Approximate values from a learned model for materials that may not exist (not first-principles results).

HgSiS3 [No. 62] (at 300 K) was studied in ML-DFT-r2SCAN, where its κL (isotopically pure) equals 1.20 W m⁻¹ K⁻¹. The (010) face of WCrVTi3N7 [No. 7] was studied in ML-DFT-r2SCAN, where its E_surf equals 2.00 J m-2. C40 NbGe2(0001) deposited on orthorhombic Ca2SiO4(010) was studied in ML-r2SCAN+rVV10 with HSE06 band edges (remark: this method failed a lab check), where its electron Schottky barrier equals 2.10 eV. Within ML-RPBE, the (0001) face of Fe7N6 [No. 166] is found to have a DFT (RPBE) adsorption energy for H* of -0.62 eV. Within an ML model of the study of a defect (r2SCAN+rVV10, against HSE06's band edges), chlorine at the sulfur position (ClS) in HgS (mercury sulfide) [No. 154] (remark: further charges may be stable) is found to have a defect formation energy E_f (EF at midgap, most favorable chemical potentials) of 0.48 eV. the β-Al0.75In0.5Ga0.75O3/β-Al1.25In0.25Ga0.5O3 heterojunction, pseudomorphic on β-Ga2O3(010) was studied in an ML model of a dielectric-dependent hybrid with spin–orbit coupling (remark: this method failed a lab check), where its valence band discontinuity ΔEv (positive if higher in β-Al0.75In0.5Ga0.75O3) equals 0.18 eV. Within ML-DFT-r2SCAN, Sn2MnMg12S17 [No. 23] (at 300 K) is found to have a κL (isotopically pure) of 6.5 W m⁻¹ K⁻¹. Within ML-HSE06 with spin–orbit coupling, the GaAs1−xPx (x = 0.0625)/GaAs heterojunction, pseudomorphic on AlAs0.875Sb0.125(110) (remark: this method failed a lab check) is found to have a conduction band discontinuity ΔEc (positive if higher in GaAs) of 0.00 eV. Within ML-DFT-r2SCAN, Hg-doped Ru at 500 K is found to have a grain boundary segregation free energy of -0.91 eV. Within ML-DFT-r2SCAN, glassy P2O5/Bi2O3-doped TiO2 (14.2 mol% P2O5 and 9.3 mol% Bi2O3) (remark: a learned potential made the glass) is found to have a low-frequency dielectric constant of 20.7. The (0001) surface of SrZnHf2O6 [R-3] was studied in an ML model of the study of adsorption in HSE06+D4 (starting from r2SCAN's structures), where its F* adsorption energy ΔE_ads (hybrid DFT, HSE06+D4) equals 2.43 eV. Within ML-DFT-r2SCAN, Zr2TiS [P63/mmc] is found to have a B0 of 119 GPa. C3H11ClNOP [No. 2] was studied in ML-r2SCAN+rVV10 (remark: without LO-TO splitting), where its highest optical phonon frequency at Γ equals 3509 cm^-1. Praseodymium vacancy (V_{Pr}) diffusion in CaPr2TeO6 [No. 14] (ion charge: 2, path: the easiest) was studied in ML-HSE06 on a learned potential's paths, where its migration barrier Em equals 2.51 eV. Within ML-DFT-r2SCAN, MoSc8B12O3 [No. 164] is found to have a B0 of 206 GPa. Strontium at the magnesium position (SrMg) in BaMg(CO3)2 (barium magnesium carbonate) [No. 167] was studied in ML-DFT-HSE06 (remark: further charges may be stable), where its donor level (+/0) above Ev equals 0.71 eV. Within ML-r2SCAN and HSE06, Al3LuSiO7 [No. 62] is found to have a total (electronic + ionic) dielectric constant of 9.8. Ni4MgSr3S [No. 166] was studied in ML-r2SCAN+rVV10, where its predicted bandgap energy equals 0.00 eV. Ca3Mg13Cu2Pd12 [Pm] was studied in ML-DFT-r2SCAN, where its plasma frequency ωp equals 4.58 eV. Within ML-r2SCAN on a learned potential's paths, Ag_{i} diffusion in AgInSe2 (silver indium selenide) [No. 166] (path: the easiest) is found to have a migration barrier Em of 0.06 eV. Within ML-DFT-HSE06, the (301) face of RbSb4F13 [No. 82] (from the bulk band edges) is found to have an ionisation energy of 8.28 eV. Within ML-DFT-r2SCAN, CoTaLa6O13 [No. 200] (remark: without LO-TO splitting) is found to have a highest optical phonon frequency at Γ of 710 cm^-1. Fe8In36La3Ca [No. 107] was studied in ML-DFT-r2SCAN, where its formation energy from the elements equals -0.12 eV per atom. Within ML-DFT-PBEsol, the (11-24) face of Co2Si (dicobalt silicide) [No. 194] is found to have an E_surf of 2.49 J m-2. Within ML-DFT-r2SCAN, Ge2Cu2Zn [No. 15] is found to have a formation energy from the elements of 0.09 eV per atom. Within ML-DFT-r2SCAN, RhY3Ge3 [No. 12] is found to have a predicted bandgap energy of 0.00 eV. WSrF6 [No. 2] (at 300 K) was studied in ML-DFT-r2SCAN, where its κL (isotopically pure) equals 1.39 W m⁻¹ K⁻¹. Within ML-DFT-r2SCAN, Fe5CrSb [No. 123] is found to have a G of 50 GPa. VMgN2 [No. 194] was studied in ML-DFT-r2SCAN, where its G equals 165 GPa. Within ML-DFT-r2SCAN, ZnRh3MgY [No. 160] is found to have a plasma frequency ωp of 3.94 eV. AuNaS [No. 51] was studied in ML-r2SCAN+rVV10, where its CBM effective mass equals 0.37 m_0. C vacancy in Na2Mg6(CO3)7 [P-3c1] was studied in ML-r2SCAN with HSE06 band edges (remark: further charges may be stable), where its acceptor level (0/−) above Ev equals 3.19 eV.